Surrogate-model predictions

| Crystal | Symmetry | Case | Method | Result |
|---|---|---|---|---|
| 2H-MoS2 | - | sodium replacing molybdenum next to rhenium replacing molybdenum (Na_{Mo}–Re_{Mo}) | ML-predicted HSE06 | binding energy (positive if they attract) (Na_Mo(-3) + Re_Mo(+1) → Na_Mo–Re_Mo(-2)) 1.34 eV |
| Si-I | - | chromium interstitial next to the nitrogen interstitial (Cr_{i}–N_{i}) | estimated HSE06 | binding energy (positive if they attract) (Cr_i(+1) + N_i(-1) → Cr_i–N_i(0)) 1.89 eV |
| rutile SnO2 | P4_2/mnm, No. 136 | chlorine replacing oxygen next to nitrogen replacing oxygen (Cl_{O}–N_{O}) | surrogate HSE06 | binding energy (positive if they attract) (Fermi level at the valence band's top) -1.24 eV |
| 2H-WS2 | P6_3/mmc, No. 194 | arsenic replacing tungsten next to silicon replacing tungsten (As_{W}–Si_{W}) | ML-predicted HSE06 | binding energy (positive if they attract) (As_W(-1) + Si_W(0) → As_W–Si_W(-1)) 0.14 eV |
| wurtzite AlN | - | magnesium replacing aluminum next to the potassium interstitial (Mg_{Al}–K_{i}) | ML-estimated HSE06 | binding energy (positive if they attract) (Mg_Al(0) + K_i(+1) → Mg_Al–K_i(+1)) 0.38 eV |
| 4H-SiC | P63mc | As on Si's site next to interstitial K | ML-HSE06 | binding energy (positive if they attract) (As_Si(+1) + K_i(+1) → As_Si–K_i(+2)) -0.44 eV |
| HfZrO4 | Pc | Be on Hf's site next to C on O's site, an ordered alloy | surrogate HSE06 | binding energy (positive if they attract) (Be_Hf(-2) + C_O(+6) → Be_Hf–C_O(+4)) 4.77 eV |
| cubic yttrium sesquioxide | - | substitutional Si on the Y site complexed with substitutional Mn on the Y site | ML-HSE06 | binding energy (positive if they attract) (between neutral defects) 3.12 eV |
| hexagonal La2O3 | P-3m1 | vacancy of O next to interstitial K | ML-HSE06 | binding energy (positive if they attract) (between neutral defects) 0.72 eV |
| polar orthorhombic HfO2 | Pca2_1, No. 29 | lutetium replacing hafnium next to niobium replacing hafnium (Lu_{Hf}–Nb_{Hf}) | estimated HSE06 | binding energy (positive if they attract) (Lu_Hf(-1) + Nb_Hf(+1) → Lu_Hf–Nb_Hf(0)) 0.27 eV |
| InGaZnO4 | P2/m | P on In's site next to Si on In's site, an ordered alloy | ML-estimated HSE06 | binding energy (positive if they attract) (P_In(+2) + Si_In(+1) → P_In–Si_In(+3)) 0.15 eV |
| zinc blende InP | F-43m, No. 216 | carbon replacing phosphorus next to gallium replacing phosphorus (C_{P}–Ga_{P}) | estimated HSE06 | binding energy (positive if they attract) (C_P(-1) + Ga_P(+2) → C_P–Ga_P(+1)) 0.98 eV |